# ML estimates for materials that may not exist (not first-principles results)

Within ML-r2SCAN+rVV10, TbZn (100) [Pm-3m] grown on Nb2Se (001) [C2/m] is found to have a contact potential of -0.2 eV. Within ML-r2SCAN, Be1 Cu6 S12 Te2 Zn10 (C222_1, orthorhombic) is found to have a r2SCAN gap without the coupling of 1.4 eV. Within ML-r2SCAN, GaAsO4·H2O (P-1, triclinic) is found to have a minimum lattice thermal conductivity of 1.4 W/(m K). K2MoS4 (Pnma) was studied in ML-r2SCAN+rVV10 shifted to the HSE06 gap, where its refractive index at 589 nm equals 2.8. Within ML-r2SCAN, Ho3Pt4 (R-3) is found to have a colour CIELAB (L*) of 78. Cr1 La2 Zn3 (R-3m, rhombohedral) was studied in ML-r2SCAN, where its daylight through a 10 nm film equals 20 %. Within ML-r2SCAN+rVV10, C4H10Br3N2O2Ce (P-1) is found to have an elastic constant (C33) of 32 GPa. a-Si-H (38 at.% H, balance Si, 2.019 g/cc) was studied in ML-r2SCAN with HSE06's shift (remark: a learned potential made the glass; this method failed a lab check), where its refractive index at 633 nm equals 3.4. C1 Hf1 In1 Nb1 (P-3m1, trigonal) was studied in ML-r2SCAN, where its formation energy with spin-orbit coupling equals -0.7 eV/atom. La2 Sr1 Te4 (Pnma, orthorhombic) was studied in ML-r2SCAN, where its widest phonon gap equals 3 cm-1. Mg5 Rh2 Sc4 (P2/m, monoclinic) was studied in ML-r2SCAN, where its highest plasma frequency equals 3.7 eV. Within ML-r2SCAN, Ni2 Rh2 Zn3 (I4_1md, tetragonal) is found to have a reflectance (450 nm) of 54 %.